Rough figures, taken from calculations and perturbed at random

1. polar orthorhombic HfO2, Si_Hf-Si_Hf pair: approximate HSE06 stabilization energy of the pair in Si_Hf(0) + Si_Hf(+1) → Si_Hf–Si_Hf(+1) 1.16 eV